{"formula": "CdTe/CdSe heterojunction on a (001) ZnTe substrate", "xc": "ML-HSE06 + spin-orbit coupling", "remark": "this method failed a lab check", "Ec(CdSe) - Ec(CdTe) [eV]": -0.75}